monoclinic Rh3Pd2Ga2Al3La4 (P21/m) by ML-r²SCAN => shear elastic modulus 24.4 GPa
triclinic Mg2Si2Sb6Te17O49 (P-1) by ML-r2SCAN+rVV10 => shear elastic modulus 28.5 GPa
orthorhombic Sr-Pt compound Sr4Pt (Cmcm) by ML-r2SCAN+rVV10 => shear elastic modulus 10.3 GPa
Chevrel-phase Mo6LaS8 by ML-r²SCAN => shear elastic modulus 45.7 GPa